Surrogate-model predictions (not first-principles results):

| Crystal | Symmetry | System | Functional | Remark | ε(+1/0) − E_v [eV] |
|---|---|---|---|---|---|
| Lu2Se2S | Immm, no. 71 | S on the Lu site | ML-r²SCAN+rVV10 with HSE06 band edges | further charges may be stable | 0.55 |